compound, symmetry, method, mean electron mass [electron masses]
Ca3SbBr2F, P4/mmm, ML-r2SCAN+rVV10, 0.5
K2Zn2Be2C3O11, Imma, ML-DFT (r2SCAN), 0.6
C6H8N2Pt2, P21/c, ML-r2SCAN+rVV10, 1.4
Cs3CePu2S6, C2/m, ML-r2SCAN+rVV10, 14
NaCd2GaS4, P4bm, ML-DFT (r2SCAN), 0.25
Na3La2PuS6, C2/m, ML-r2SCAN+rVV10, 20
Cs2LiAsO4, Cmc21, ML-DFT (r2SCAN), 0.5
Ba2(AgF)3(AsF6)(BF4)2F, P63/mmc, ML-DFT (r2SCAN), 0.9
RbInSnCl6, P312, ML-r2SCAN+rVV10, 1.1
LaTiIrO6, Cc, ML-DFT (r2SCAN), 10
Ra2SrCl6, Immm, ML-r2SCAN+rVV10, 0.5
CsCdCrP6O18, P1, ML-r2SCAN+U, 23
Y3GeTe4Br3, C2221, ML-r2SCAN+rVV10, 0.6
YWO4, Cmmm, ML-r2SCAN+U, 1.3
CaYV2O6, P21, ML-r2SCAN+U, 4
Sr3CaTi4O12, C2, ML-DFT (r2SCAN), 0.8
CaAgScF6, P-31c, ML-DFT (r2SCAN), 0.7
La2SrSiO6, R-3, ML-DFT (r2SCAN), 3
Rb2ClF, P4/nmm, ML-r2SCAN+rVV10, 0.5
KTaBr3At3, R3m, ML-r2SCAN+rVV10, 1.4
B16H14N4O2S, Cc, ML-r2SCAN+rVV10, 6
SrMgCuF6, P-31c, ML-DFT (r2SCAN), 46
LiAlAs2O7, C2, ML-DFT (r2SCAN), 0.5
Mg8Se3S3O2, P-43m, ML-DFT (r2SCAN), 0.27
Tl2(SH)Br, P3, ML-r2SCAN+rVV10, 0.4
H2C3BrClO3, P-1, ML-r2SCAN+rVV10, 5
Ti3O5(TcO3), P1, ML-DFT (r2SCAN), 2.7
CuMgCoO3, Cm, ML-r2SCAN+U, 1.8
CoThO3, Pnma, ML-r2SCAN+U, 7
La5V2O12, C2, ML-r2SCAN+U, 13
CaEu(CN2)Br2, Cm, ML-DFT (r2SCAN), 0.8
Tl2IrCl7, Pbcn, ML-r2SCAN+rVV10, 2.0